BBr<sub>2</sub>CCa<sub>3</sub>N in Pnma | ML-r2SCAN meta-GGA | high-frequency dielectric constant ε<sub>∞</sub>: 4.06
Al4TeS3 in P63/mmc | ML-DD-RSH-CAM with spin-orbit coupling | predicted band gap E<sub>g</sub>: 1.98 eV
Cs<sub>2</sub>O<sub>3</sub>Rh in P3m1 | ML-r2SCAN+rVV10 | shear modulus μ: 13.0 GPa
W3Au2As in P-62m, (10-10) surface | ML-r2SCAN+rVV10 | specific surface energy: 1.68 J/m²
PbFCl-type LaSF(001) covered by cubic ZnSe(110) | ML-r2SCAN+rVV10 (remark: this method failed a lab check) | work of separation (WoS): 0.48 J/m²
BaO<sub>3</sub>Zn<sub>2</sub> in Pna2<sub>1</sub>, paired Ba-on-O and O-on-Ba antisites, charge: 0 | ML-r2SCAN meta-GGA | formation energy of a close antisite pair: 7.81 eV
Ag<sub>3</sub>Ni in Pnma | ML-r2SCAN meta-GGA | electron-phonon resistivity at 300 K: 5.5 μΩ-cm
AlCoPt<sub>4</sub>Sc<sub>2</sub> in P4/mmm | ML-r2SCAN meta-GGA | shear modulus μ: 67 GPa